Estimates for ideal, clean interfaces

crystal  functional  ideal work of separation [J m-2]
LaCd(110) covered by RhSi(100)  estimated r²SCAN+rVV10  2.56